Machine-learning estimates, not calculations

With estimated HSE06, we obtain for a complex of an interstitial nickel atom and a phosphorus-on-silicon substitution in zinc-blende SiGe (compositionally ordered alloy) a pairing energy (positive = bound) for neutral defects of 0.1 eV. With ML-estimated HSE06, we obtain for Mg on Si's site next to interstitial Be in 4H-SiC (P63mc) a pairing energy (positive = bound) for neutral defects of 5.38 eV. Calculations on interstitial iodine (I(i)) diffusion in zinc-blende ZnSe (q=+1) with ML-HSE06 yield a migration barrier of 0.77 eV. Calculations on a complex of a silicon-on-hafnium substitution and a sulfur-on-oxygen substitution in polar orthorhombic hafnium(IV) oxide (Pca2_1) with estimated HSE06 yield a pairing energy (positive = bound) for (S(O)-Si(Hf))^4+ formed from S(O)^4+ + Si(Hf)^0 of 3.05 eV. With ML-HSE06, we obtain for a complex of an interstitial copper atom and substitutional arsenic in diamond (carbon) (remark: shallow levels aren't counted) a (+/2+) CTL above the VBM of 1.96 eV. With surrogate HSE06, we obtain for a complex of an interstitial nitrogen atom and an indium-on-hafnium substitution in HfZrO4 (hafnium zirconate) (Pc) (compositionally ordered alloy) (remark: shallow levels aren't counted) a (4-/2-) CTL above the VBM of 5.53 eV. With ML-estimated HSE06, we obtain for a complex of an interstitial sodium atom and a rhenium-on-silicon substitution in α-quartz silicon(IV) oxide (P3_221) a pairing energy (positive = bound) for neutral defects of 2.84 eV. Calculations on a complex of an interstitial lithium atom and a tin-on-gallium substitution in InGaZnO4 (indium gallium zinc oxide) (P2/m) (compositionally ordered alloy) with surrogate HSE06 yield a pairing energy (positive = bound) for neutral defects of -0.34 eV. With surrogate HSE06, we obtain for a complex of a rhenium-on-molybdenum substitution and a beryllium-on-molybdenum substitution in 2H-moly disulfide (P6_3/mmc) (remark: shallow levels aren't counted) a (2-/-) CTL above the VBM of 0.9 eV. With ML-HSE06, we obtain for a complex of a scandium-on-titanium substitution and a lithium-on-titanium substitution in anatase (titanium(IV) oxide) (remark: shallow levels aren't counted) a (-/0) CTL above the VBM of 1.26 eV. Calculations on a complex of substitutional bismuth and substitutional silver in diamond cubic elemental silicon (Fd-3m) with ML-estimated HSE06 yield a pairing energy (positive = bound) for neutral defects of 1.16 eV. Calculations on a complex of an interstitial hydrogen atom and a silicon-on-oxygen substitution in alpha-aluminum(III) oxide with ML-HSE06 (remark: shallow levels aren't counted) yield a (+/3+) CTL above the VBM of 2.6 eV. Calculations on a complex of an interstitial copper atom and a barium-on-gallium substitution in ZB gallium monoarsenide with ML-predicted HSE06 (remark: shallow levels aren't counted) yield a (0/+) CTL above the VBM of 0.14 eV. With estimated HSE06, we obtain for a complex of an aluminum-site vacancy and a tellurium-on-nitrogen substitution in wurtzite aluminium nitride (P6_3mc) (remark: shallow levels aren't counted) a (+/2+) CTL above the VBM of 1.42 eV. Calculations on a complex of a phosphorus-on-germanium substitution and a gallium-on-germanium substitution in alpha-quartz germanium(IV) oxide with estimated HSE06 (remark: shallow levels aren't counted) yield a (0/+) CTL above the VBM of 0.72 eV. Calculations on a complex of a silicon-on-oxygen substitution and an aluminum-on-indium substitution in c-diindium trioxide with surrogate HSE06 (remark: shallow levels aren't counted) yield a (4+/6+) CTL above the VBM of 1.41 eV. With ML-estimated HSE06, we obtain for a complex of a tantalum-on-lanthanum substitution and a hafnium-on-aluminum substitution in rhombohedral lanthanum aluminium oxide (remark: shallow levels aren't counted) a (-/0) CTL above the VBM of 5.02 eV. With surrogate HSE06, we obtain for Re on Si's site next to Sn on Si's site in β-Si3N4 (P63/m) (remark: shallow levels aren't counted) a (2-/-) CTL above the VBM of 4.19 eV. With surrogate r2SCAN, we obtain for interstitial cobalt (Co(i)) diffusion in tetragonal tin(II) oxide (q=+3) a migration barrier of 1.06 eV. Calculations on a complex of an oxygen interstitial and a calcium-on-zirconium substitution in baddeleyite (zirconium(IV) oxide) with ML-predicted HSE06 (remark: shallow levels aren't counted) yield a (2-/0) CTL above the VBM of 1.7 eV. With ML-estimated r2SCAN, we obtain for interstitial iron (Fe(i)) diffusion in garnet Y3Al5O12 (q=+2) a migration barrier of 0.77 eV. Calculations on Ge migration by the vacancy mechanism in MgO (Fm-3m) (rock-salt, on Mg's site, paired with a vacancy of Mg, charge 0) with ML-r2SCAN yield a migration barrier of 2.65 eV. Calculations on interstitial nickel (Ni(i)) diffusion in zircon-type hafnium(IV) silicate (q=+1) with ML-predicted HSE06 yield a migration barrier of 0.41 eV. Calculations on a complex of a silicon-on-boron substitution and a niobium-on-boron substitution in cubic boron monoarsenide (F-43m) with surrogate HSE06 yield a pairing energy (positive = bound) for (Nb(B)-Si(B))^3+ formed from Nb(B)^2+ + Si(B)^+ of -0.77 eV. Calculations on Ga on O's site next to a vacancy of O in wurtzite BeO (P63mc) with estimated HSE06 yield a pairing energy (positive = bound) for neutral defects of 2.62 eV. With ML-HSE06, we obtain for a complex of an interstitial vanadium atom and an arsenic-on-oxygen substitution in β-gallium sesquioxide (C2/m) (remark: shallow levels aren't counted) a (6+/7+) CTL above the VBM of 0.28 eV. With ML-HSE06, we obtain for a complex of an interstitial cobalt atom and an iodine-on-oxygen substitution in Si2N2O (disilicon dinitride oxide) (Cmc2_1) (remark: shallow levels aren't counted) a (0/2+) CTL above the VBM of 3.68 eV. Calculations on I on O's site next to Si on Ti's site in tetragonal SrTiO3 (I4/mcm) with estimated HSE06 yield a pairing energy (positive = bound) for n-type limit, E_F = E_c of 0.27 eV. With ML-estimated HSE06, we obtain for a complex of an interstitial vanadium atom and a cadmium-on-tungsten substitution in 2H-tungsten(IV) selenide a pairing energy (positive = bound) for (Cd(W)-vanadium(i))^+ formed from Cd(W)^- + vanadium(i)^2+ of 1.44 eV.